Surrogate-model predictions for real and hypothetical materials

formula	symmetry	theory	remark	highest phonon wavenumber at q = 0 (without LO–TO splitting) [cm-1]
monoclinic BaAu2GeSe2S2	C2	ML-r²SCAN+rVV10	without LO-TO splitting	358
cubic BaNpO3	Pm-3m	ML-r²SCAN+U+rVV10	without LO-TO splitting	466
cubic RhGa2	Fm-3m	ML-DFT-r2SCAN	without LO-TO splitting	194
Li2YGaCO2	R3m	ML-DFT-r2SCAN	without LO-TO splitting	726
monoclinic Zr5Ni6Hg4O20	Cc	ML-PBEsol+U	without LO-TO splitting	673
orthorhombic Sr3Cd2C3N2O20	Cmcm	ML-r²SCAN+U	without LO-TO splitting	1663
trigonal BaPt4O9	P321	ML-DFT-r2SCAN	without LO-TO splitting	692
triclinic ruthenium tribromide (RuBr3)	P-1	ML-r²SCAN+U+rVV10	without LO-TO splitting	273
monoclinic FrIn3Ga3AsS11	Cm	ML-DFT-r2SCAN	without LO-TO splitting	417
NbCo3	Pm-3m	ML-DFT-r2SCAN	without LO-TO splitting	259
VO(AsO4)	Pnma	ML-DFT-HSE06	without LO-TO splitting	1099
orthorhombic Mg5ZrRh6	Cmmm	ML-DFT-r2SCAN	without LO-TO splitting	312
monoclinic Y4In3RhO4	P2/m	ML-DFT-r2SCAN	without LO-TO splitting	490
orthorhombic InZr3N5	Pmma	ML-DFT-r2SCAN	without LO-TO splitting	745
KNb2O5	Cmcm	ML-DFT-r2SCAN	without LO-TO splitting	813
orthorhombic Ag2PuF6	Immm	ML-DFT-r2SCAN	without LO-TO splitting	455